Estimated by a model fitted to DFT

According to ML-DFT-HSE06, F on C's site next to La on Si's site in 4H-SiC (P63mc) (remark: shallow levels aren't counted) has a (2+/0) CTL above the VBM of 1.61 eV. At the ML-DFT-HSE06 level, Ti on Hf's site next to interstitial Mn in monoclinic HfO2 (P21/c) (remark: shallow levels aren't counted) shows a (2+/+) CTL above the VBM of 2.64 eV. At the ML-estimated DFT-HSE06 level, the complex formed by a substitutional Zn impurity at the Zr site and a substitutional Hf impurity at the Zr site in m-zirconium(IV) oxide (remark: shallow levels aren't counted) shows a (0/-) CTL above the VBM of 1.19 eV. According to estimated DFT-HSE06, the complex formed by a substitutional Zr impurity at the Al site and a substitutional As impurity at the N site in wurtzite aluminium nitride (remark: shallow levels aren't counted) has a (0/-) CTL above the VBM of 4.97 eV.